Compound, Theory, Remark, Work of separation W_sep [J m⁻²]
fcc Rh(111)/trigonal Pr2O3(0001) stack, ML-r2SCAN+rVV10, this method failed a lab check, 1.5
perovskite LaLuO3(100)/trigonal Co2AlSi2(0001) stack, ML-r2SCAN+rVV10, this method failed a lab check, 1.8
orthorhombic Ru5Si3(010)/cubic SrPd2(111) stack, ML-r2SCAN+rVV10, this method failed a lab check, 2.7
"cubic Ca(111)/orthorhombic PtGe2(010) stack, fit 4", ML-r2SCAN+rVV10, this method failed a lab check, 2.6